Estimates from a network trained on simulations for real and hypothetical materials (not calculations).

According to ML-r2SCAN+rVV10, monolayer SnS on Cr(110) has a Wad (unrelaxed) of 4.24 J/m2. According to ML-r2SCAN meta-GGA, Ag6VPO8 (I41/amd) has a ΔHf of -1.23 eV atom⁻¹. According to ML-r2SCAN meta-GGA, the (10-11) facet of HfMnNb3Co2Mo (R3) has a fluorine adsorption energy calculated with the r²SCAN functional of -2.42 eV. At the ML-r2SCAN meta-GGA level, amorphous Ti52La48 oxynitride with 21% N (remark: a learned potential made the glass) shows a ΔEf of -2.80 eV atom⁻¹.